Estimates for ideal, clean interfaces

Task: estimate the estimated r²SCAN+rVV10 result for the orthorhombic Ir2Si (100)/hexagonal Zr (0001) interface.
Answer: W_sep 5.85 J m⁻²

Task: estimate the estimated r²SCAN+rVV10 result for the cubic LuRh2 (111)/hexagonal SrPd5 (0001) interface.
Answer: W_sep 4.68 J m⁻²

Q: What does estimated r²SCAN+rVV10 give for Pm-3m ErMg(100) on P63mc MoN(10-10)?
A: The W_sep is 3.81 J m⁻².

Q: What does estimated r²SCAN+rVV10 give for Rh (111) on rock salt-type VC (001) (remark: this method has passed no lab check, and failed one on pairs that react)?
A: The W_sep is 3.5 J m⁻².